Rough figures, taken from calculations and perturbed at random

[approximate HSE06] baddeleyite-type HfO2, Si occupying one Hf site as a nearest neighbour of one Li atom in an interstitial position: binding energy (positive if they attract) (between neutral defects) = 1.67 eV